# Learned estimates of DFT results

[ML-DFT-PBEsol] In1 La1 Sc1 Y1 (No. 160), (11-20) slab: workfunction = 3.39 eV
[ML-DFT (r2SCAN)] Cu1 Ti3 (No. 121), neutral missing copper atom (VCu), copper-rich environment: formation energy E_f = 1.80 eV
[ML-DFT (r2SCAN)] B6 Fe1 Ni2 (No. 51): B0 = 272 GPa
[ML-DFT (r2SCAN)] InGaP2(001) contacted by lanthanum hexaboride: interfacial energy = 0.77 J/m^2